- a-Ge–As–Sb (6 at.% Ge, 21 at.% As and 73 at.% Sb): ML-r2SCAN+D3 (remark: a learned potential made the glass) estimated gap without tail states 1.1 eV
- Cmcm TiSi2(010) on R-3c Al2O3(01-12), fit 4: ML-r2SCAN+rVV10 (remark: this method failed a lab check) work of separation 1.7 J/m²
- HfRu/CdS(0001) stack: ML-r2SCAN with HSE06 band edges (remark: this method failed a lab check) electron barrier -0.2 eV
- monoclinic Ca$_{12}$ZnNi$_3$Ge$_8$O$_{32}$ (P2/c): ML-r²SCAN hole mass 4 m_e
- monoclinic YPS$_3$ (C2), temperature: 300: ML-r2SCAN+rVV10 mean lattice thermal conductivity with one isotope of each element at 300 K by the Boltzmann equation in r2SCAN 1.9 W/(m K)
- Fm-3m SrCl2(111) on F-43m SiGe(110): ML-r2SCAN+rVV10 with HSE06 band edges valence offset (film less substrate) -3.8 eV
- tetragonal Pr$_2$TcO$_5$ (I4/m): ML-r²SCAN mean electron effective mass 4 m_e
- ZnS(111)A (F-43m) contacted by Cr$_5$B$_3$(001) (I4/mcm), lattice match 2: ML-r2SCAN+rVV10 with HSE06 band edges (remark: this method failed a lab check) electron barrier 1.2 eV
- TeS (P1): ML-r2SCAN+rVV10 (remark: without LO-TO splitting) highest zone-center phonon frequency 355 cm-1
- NiAl(110) on Al2O3(100) (β-gallia structure): ML-r2SCAN+rVV10 with HSE06 band edges electron barrier 2.8 eV
- orthorhombic dibarium germanate (Ba$_2$GeO$_4$) (Pnma), (010)-oriented surface, from the bulk band edges: ML-HSE06 ionization energy 6.7 eV
- Ga (Fm-3m), dilute Ni solute: ML-r²SCAN heat of solution from its element -0.3 eV
- Sc$_{0.7}$Al$_{0.3}$O$_{1.5}$–4H-SiC interface: ML-r2SCAN with hybrid band edges (remark: a learned potential made the glass; this method failed a lab check) electron barrier 0.9 eV
- monolayer SnS on Sc(10-10): ML-r2SCAN+rVV10 with HSE06 band edges (remark: this method failed a lab check) electron barrier 0.8 eV
- Zn(0001) in contact with SrMoO$_4$(112): ML-r2SCAN+rVV10 (remark: this method failed a lab check) work of separation 0.5 J/m²
- Bi2O2S (Pnma), O on S's site, in the growth that favours it most: ML-r2SCAN+rVV10 with HSE06 band edges (remark: further charges may be stable) formation energy with Fermi level in mid gap 0.7 eV